Machine-learning estimates, not calculations

Task: estimate the ML-estimated HSE06 result for Sr on Hf's site next to interstitial Cu in HfZrO4 [Pc] (an ordered alloy) (remark: shallow levels aren't counted).
Answer: (−3/−1) transition level above the valence band 4.98 eV